# ML estimates for real and hypothetical materials (not simulated directly)

With ML-r2SCAN, we obtain for a film of Fe₃Ca on a-HfO₂, interfacial oxygen 2 nm⁻² (remark: a learned potential made the glass; this method failed a lab check) a metal gate effective work function of 3.44 eV. With ML-r2SCAN, we obtain for a film of Nb₃Mo on a-HfO₂, interfacial oxygen 2 nm⁻² (remark: a learned potential made the glass; this method failed a lab check) a metal gate effective work function of 3.89 eV. Calculations on a film of largely disordered AlHf on a-Al₂O₃ with ML-r2SCAN (remark: a learned potential made the glass; this method failed a lab check) yield a metal gate effective work function of 3.63 eV. With ML-r2SCAN, we obtain for a film of crystalline Mo₃NiC₄ on a-Al₂O₃, interfacial oxygen 4.5 nm⁻² (remark: a learned potential made the glass; this method failed a lab check) a metal gate effective work function of 4.54 eV. With ML-r2SCAN, we obtain for ZnRu on amorphous SiO2 (remark: a learned potential made the glass; this method failed a lab check) a metal gate effective work function of 3.91 eV. Calculations on a film of crystalline Nb₃Os on a-Al₂O₃, interfacial oxygen 4.5 nm⁻² with ML-r2SCAN (remark: a learned potential made the glass; this method failed a lab check) yield a metal gate effective work function of 4.28 eV. Calculations on a film of crystalline Nb₃YN₄ on a-ZrO₂ with ML-r2SCAN (remark: a learned potential made the glass; this method failed a lab check) yield a metal gate effective work function of 3.56 eV. Calculations on Pb3Ti on amorphous Al2O3 with ML-r2SCAN (remark: a learned potential made the glass; this method failed a lab check) yield a metal gate effective work function of 4.03 eV.